Surrogate-model predictions

According to surrogate r2SCAN+rVV10, orthorhombic BiInO<sub>3</sub> (110) on tetragonal CaHCl (001) has an interface separation energy of 0.3 J/m².
According to surrogate r2SCAN+rVV10, L12 CuAu<sub>3</sub> (110) on palmierite-type Ba<sub>3</sub>V<sub>2</sub>O<sub>8</sub> (01-12) (remark: this method failed a lab check: work of separation) has an interface separation energy of 0.95 J/m².
According to surrogate r2SCAN+rVV10, P6/mmm ThIr5(10-10) on Pm-3m RuAl(100) has an interface separation energy of 4.88 J/m².
At the surrogate r2SCAN+rVV10 level, cubic Si (110) on orthorhombic FeP<sub>2</sub> (010) shows an interface separation energy of 2.26 J/m².